Machine-learning estimates, not calculations

formula; functional; interface separation energy [J/m2]
hexagonal NbN(10-12)/hexagonal Hf3Al3C5(0001) interface; surrogate r2SCAN+rVV10; 3.1